Calculated results with some random noise added

[approximate HSE06] monoclinic HfO2, V_Hf-V_O pair (remark: v_Hf–v_O(-4) may not be converged; v_Hf(-4) may not be converged): complex binding energy for total charge -4 = -0.21 eV
[approximate HSE06] wurtzite AlN [P63mc], Li_Al-Sc_Al complex: binding energy (attraction positive) for Li_Al(+1) + Sc_Al(0) → Li_Al–Sc_Al(+1) = -0.35 eV
[approximate HSE06] wurtzite GaN, nearest-neighbor pair of interstitial F and Si substituting for Ga (remark: F_i can rearrange into a lower defect): binding energy for E_F pinned at mid-gap = 0.95 eV
[approximate HSE06] Si-I, 1NN complex of substitutional B on the Si site with the V_Si defect: neutral-state association energy = 1.23 eV
[approximate HSE06] θ-Al2O3, nearest-neighbor pair of magnesium replacing an aluminum atom and substitutional magnesium on the aluminum sublattice: binding energy (positive if they attract) (Mg_Al(-1) + Mg_Al(-1) → Mg_Al–Mg_Al(-2)) = -0.52 eV
[approximate HSE06] 4H-SiC, Be at a Si site paired with Cl at a C site: binding energy for Be_Si(-2) + Cl_C(+2) → Be_Si–Cl_C(0) = 3.81 eV
[approximate HSE06] β-Ga2O3 [C2/m], In substituting for Ga paired with Zn occupying one Ga site at nearest-neighbour distance: binding energy for all-neutral constituents = 0.09 eV
[approximate HSE06] 2H-MoS2 [P63/mmc], Ti on the Mo site paired with the S vacancy: binding energy (positive if they attract) (Fermi level at mid-gap) = 0.25 eV
[approximate HSE06] HfZrO4 [Pc], Sc on Hf's site next to Y on Hf's site, an ordered alloy: binding energy (positive if they attract) (between neutral defects) = 0.78 eV
[approximate HSE06] zircon-type ZrSiO4, Al_Si-N_O complex: binding energy (positive if they attract) (Al_Si(-1) + N_O(0) → Al_Si–N_O(-1)) = -0.36 eV
[approximate HSE06] alpha-quartz SiO2 [P3221], S_O substitution next to a S_O substitution: binding energy of the complex formed via S_O(0) + S_O(+1) → S_O–S_O(+1) = 0.66 eV
[approximate HSE06] diamond-cubic Ge [Fd-3m], S at a Ge site paired with interstitial O: fixed-charge binding energy for S_Ge(+1) + O_i(0) → S_Ge–O_i(+1) = 0.41 eV
[approximate HSE06] hafnon, HfSiO4, Al occupying one Si site adjacent to P at a site normally held by Si: binding energy of the complex formed via Al_Si(-1) + P_Si(+1) → Al_Si–P_Si(0) = 0.03 eV
[approximate HSE06] rhombohedral LaAlO3, Ca_La-Mg_Al complex (remark: the host may rearrange around Ca_La–Mg_Al(+2)): pair binding energy at total charge +2 = 0.39 eV
[approximate HSE06] C [Fd-3m], Mg-on-C substitution immediately neighbouring As occupying one C site: binding energy (attraction positive) for As_C(+1) + Mg_C(0) → As_C–Mg_C(+1) = 2.64 eV
[approximate HSE06] fluorite CaF2, complex of Na at a Ca site and the F vacancy: binding energy for Na_Ca(-1) + v_F(0) → Na_Ca–v_F(-1) = -0.12 eV